1. Ga4GeSb2Te (space group I-42m), gadolinium-on-gallium substitution (Gd(Ga)), in the growth that favours it most: ML-r2SCAN+rVV10 with HSE06 band edges (remark: further charges may be stable) formation energy with the Fermi level at midgap 2.4 eV
2. Sr3Ga2As4 (space group C2/c): ML-r2SCAN direction-averaged phonon thermal conductivity of the isotopically pure crystal at 300 K from the Boltzmann transport equation with r2SCAN 1.6 W m⁻¹ K⁻¹